Neural-network predictions for known or invented materials.

We ran ML-r2SCAN on KNaCdP2O7 in R-3 and found that its slope of Eg versus pressure is 71 meV/GPa. We ran ML-r2SCAN on Sr3Sn2O7 in Cmcm and found that its electron mass parallel to the c-axis is 0.4 m_e. We ran ML-r2SCAN with HSE06's shift on amorphous Hf73Mg21Sc6 oxide (remark: a learned potential made the glass; this method failed a lab check) and found that its refractive index n at λ = 633 nm is 2.03. When Ni2IrPt3 in P4/mmm is calculated with ML-r2SCAN, the C11 is 449 GPa.